HfZr2 (space group P63/mmc), Hf migration by the interstitial mechanism, path: the easiest by ML-r2SCAN on a learned potential's paths → migration barrier 0.48 eV
Sc₃Lu₅O₁₂ (space group Ia-3d, no. 230), migration of the scandium vacancy, ion charge: 3, path: the easiest by ML-HSE06 on a learned potential's paths → migration barrier 2.14 eV
ZnAl₂P₂S (space group P3m1, no. 156), sulfur diffusing interstitially, path: the easiest by ML-r2SCAN+rVV10 on a learned potential's paths → migration barrier 0.80 eV
fcc cobalt, migration of the cobalt vacancy, path: the easiest by ML-r2SCAN on a learned potential's paths → migration barrier 1.10 eV
C₈H₉N₃O₂S₂ (space group P-1, no. 2), migration of the carbon vacancy, ion charge: 2, path: the easiest by ML-r2SCAN on a learned potential's paths → migration barrier 0.97 eV
Ba₃Dy₃Cu₃Mo₄S₁₉ (space group C2/c, no. 15), migration of the copper vacancy, ion charge: 1, path: the easiest by ML-r2SCAN+rVV10 on a learned potential's paths → migration barrier 1.12 eV
C₇H₂BrF₄NO (space group P-1, no. 2), fluorine diffusing interstitially, ion charge: -1, path: the easiest by ML-HSE06 on a learned potential's paths → migration barrier 0.51 eV
MgAs₂O₆ (space group C2/m, no. 12), migration of the magnesium vacancy, ion charge: 2, path: the easiest by ML-r2SCAN on a learned potential's paths → migration barrier 1.77 eV
CdAlPS (space group R3m, no. 160), sulfur diffusing interstitially, path: the easiest by ML-r2SCAN+rVV10 on a learned potential's paths → migration barrier 0.72 eV
WRh₅ (space group P6₃22, no. 182), migration of the rhodium vacancy, path: the easiest by ML-r2SCAN on a learned potential's paths → migration barrier 1.75 eV
SrCaO2 (space group P4/mmm), O migration by the vacancy mechanism, path: the easiest by ML-r2SCAN on a learned potential's paths → migration barrier 1.19 eV
calcium titanate (space group R-3, no. 148), migration of the oxygen vacancy, ion charge: -2, path: the easiest by ML-HSE06 on a learned potential's paths → migration barrier 0.70 eV